Surrogate-model predictions

We ran ML-predicted r²SCAN+rVV10 on LaCuO₃(11-20) (R-3c)/TiAl(001) (P4/mmm) and found that its W_sep is 6.6 J/m².
When PdGe(101) (Pnma)/ScSe(100) (Fm-3m) is calculated with ML-predicted r²SCAN+rVV10, the W_sep is 1.5 J/m².
We ran ML-predicted r²SCAN+rVV10 on GaSb(110) (F-43m)/Lu₂WO₆(001) (P2/c) and found that its W_sep is 0.7 J/m².
When Fd-3m MgSc2S4(100) on F-43m BN(110) is calculated with ML-predicted r²SCAN+rVV10, the W_sep is 0.8 J/m².
We ran ML-predicted r²SCAN+rVV10 on Im-3m Na(110) on R-3m Sb2Te3(0001) (remark: this method failed a lab check: work of separation) and found that its W_sep is 0.8 J/m².
We ran ML-predicted r²SCAN+rVV10 on SnS(100) (Pnma)/MgBe₂N₂(0001) (P-3m1) and found that its W_sep is 0.4 J/m².
We ran ML-predicted r²SCAN+rVV10 on GaAs(110) (F-43m)/SrN₆(113) (Fddd) and found that its W_sep is 0.3 J/m².
When V₂AlC(0001) (P6₃/mmc)/KLaS₂(0001) (R-3m) is calculated with ML-predicted r²SCAN+rVV10 (remark: this method failed a lab check: work of separation), the W_sep is 0.4 J/m².
When Tm(0001) (P6₃/mmc)/Mo(110) (Im-3m) is calculated with ML-predicted r²SCAN+rVV10, the W_sep is 3.6 J/m².
When TaTe₄(100) (P4/mcc)/Au(110) (Fm-3m) is calculated with ML-predicted r²SCAN+rVV10, the W_sep is 1 J/m².
We ran ML-predicted r²SCAN+rVV10 on YPt₂(100) (Fd-3m)/CuCl(100) (F-43m) (remark: this method failed a lab check: work of separation) and found that its W_sep is 2.7 J/m².
When CoPt(001) (P4/mmm)/HfSiS(001) (P4/nmm) is calculated with ML-predicted r²SCAN+rVV10, the W_sep is 2.1 J/m².
When P213 CoSi(100) on Pm-3m AuZn(110) is calculated with ML-predicted r²SCAN+rVV10, the W_sep is 2.4 J/m².
When Pm-3m ZrRh3(110) on R-3 CaSnO3(10-14) is calculated with ML-predicted r²SCAN+rVV10 (remark: this method failed a lab check: work of separation), the W_sep is 2.4 J/m².
We ran ML-predicted r²SCAN+rVV10 on KNO₃(11-20) (R3m)/Ba₂SnO₄(001) (I4/mmm) and found that its W_sep is 0.4 J/m².
We ran ML-predicted r²SCAN+rVV10 on Pbcn Mo2C(111) on P63/mmc Os(0001) and found that its W_sep is 4.7 J/m².
When OsAl₂(001) (I4/mmm)/K₂PdCl₄(001) (P4/mmm) is calculated with ML-predicted r²SCAN+rVV10, the W_sep is 1.8 J/m².
We ran ML-predicted r²SCAN+rVV10 on PdTe(10-10) (P6₃/mmc)/ZrSe₂(0001) (P-3m1) (remark: this method failed a lab check: work of separation) and found that its W_sep is 0.3 J/m².
When PdGa(100) (P2₁3)/Pt₅Se₄(001) (P2₁/c) is calculated with ML-predicted r²SCAN+rVV10, the W_sep is 1.5 J/m².
When FeNi(101) (P4/mmm)/Na(100) (Im-3m) is calculated with ML-predicted r²SCAN+rVV10, the W_sep is 1.3 J/m².
When V₂C(010) (Pbcn)/Ti₂AlN(0001) (P6₃/mmc) is calculated with ML-predicted r²SCAN+rVV10, the W_sep is 4.8 J/m².
When Pd(100) (Fm-3m)/SmRh(100) (Pm-3m) is calculated with ML-predicted r²SCAN+rVV10, the W_sep is 4.1 J/m².
When PtSn(10-11) (P6₃/mmc)/HfSiO₄(100) (I4₁/amd) is calculated with ML-predicted r²SCAN+rVV10 (remark: this method failed a lab check: work of separation), the W_sep is 0.8 J/m².
We ran ML-predicted r²SCAN+rVV10 on LaCd(100) (Pm-3m)/MoC(11-20) (P-6m2) and found that its W_sep is 3.1 J/m².
We ran ML-predicted r²SCAN+rVV10 on Pm-3m Na3OCl(100) on Fm-3m Xe(110) and found that its W_sep is 0.2 J/m².
We ran ML-predicted r²SCAN+rVV10 on P63/mmc Ta2GaC(0001) on P63/mmc Mg(0001) and found that its W_sep is 3.4 J/m².
We ran ML-predicted r²SCAN+rVV10 on HoRh(110) (Pm-3m)/Nb₅Se₄(110) (I4/m) and found that its W_sep is 1.9 J/m².
We ran ML-predicted r²SCAN+rVV10 on ScPd₃(100) (Pm-3m)/BaNb₂O₆(001) (C222₁) (remark: this method failed a lab check: work of separation) and found that its W_sep is 2 J/m².
When Pm-3m YPt3(100) on P4/mmm FePt(001) is calculated with ML-predicted r²SCAN+rVV10, the W_sep is 4.7 J/m².
When Pnma YF3(010) on P2/c ScTaO4(110) is calculated with ML-predicted r²SCAN+rVV10, the W_sep is 1.1 J/m².
When Ti(10-10) (P6₃/mmc)/TiB(001) (Pnma) is calculated with ML-predicted r²SCAN+rVV10, the W_sep is 5.6 J/m².
When I4/m Zr5Te4(100) on P21/c MoO2(100) is calculated with ML-predicted r²SCAN+rVV10, the W_sep is 0.9 J/m².